Rough figures, taken from calculations and perturbed at random

Calculations on a titanium-on-silicon substitution next to hydrogen at an interstitial site in 4H-SiC with approximate hybrid DFT (HSE06) yield a trap level Et − Ev (+/−) of 1.5 eV. With approximate hybrid DFT (HSE06), we obtain for N on O's site next to a vacancy of O in monoclinic HfO2 [P21/c] a trap level Et − Ev (3+/+) of 1.12 eV. With approximate hybrid DFT (HSE06), we obtain for the oxygen vacancy next to hydrogen at an interstitial site in monoclinic Ga2O3 (remark: the atom fills the vacancy) a trap level Et − Ev (3+/+) of 2.44 eV.